Estimated by a model fitted to DFT

compound; functional; work of separation [J/m²]
NbIr₃(100) (Pm3̄m)/MoP(0001) (P6̄m2); ML-estimated r²SCAN+rVV10; 6.15
Au(100) (Fm3̄m)/TiAl(101) (P4/mmm); ML-estimated r²SCAN+rVV10; 3.56